| compound | space group | system | theory | result |
|---|---|---|---|---|
| PdGeS | Pca21 | at 300 K | ML-r²SCAN | κ_L at 100 nm grain size 8 W/m·K |
| SrHf2CuBi4 | Cmcm | - | ML-r²SCAN | ħω_p (intraband, unscreened) 2.9 eV |
| ordered Hf0.5Zr0.5Ni | Amm2 | - | ML-r²SCAN | reflectance at a wavelength of 650 nm 56 % |
| CsGeTcO6 | P-31c | - | ML-HSE06 | estimated band gap with SOC 2.2 eV |